# Approximate values from a learned model for real and hypothetical materials (not simulated directly)

Crystal	Symmetry	Theory	Result
cubic ZnSe (110) on top of hexagonal MoP (10-11)	-	ML-r2SCAN+rVV10	minimum distance across the interface d_min 2.38 Å
monoclinic ordered Ti0.5Hf0.5O2	No. 8	ML-r²SCAN	magnitude of the hydrostatic piezoelectric strain constant 4.13 pC/N
cubic CaP2Bi4	No. 227	ML-HSEsol	magnetization M 0.000 μ_B/atom
LaCa3Ga2	P6/mmm	ML-r²SCAN	ħω_p (max) 2.94 eV
monoclinic KGaS2	No. 15	ML-r2SCAN+rVV10	predicted spin-orbit-corrected direct band-gap energy 3.39 eV
hexagonal ZrNiGa	No. 190	ML-r²SCAN	degree of transport spin polarisation 13 %
tetragonal Ba2PdZn4Sn3	No. 115	ML-r²SCAN	interband part of Im ε(ω) at a photon energy of 1.5 eV 19.2
tetragonal LaAu6Si2	No. 123	ML-r²SCAN	absorption cross section per unit volume of a small sphere in water from 700 to 1350 nm 5.12 μm²/μm³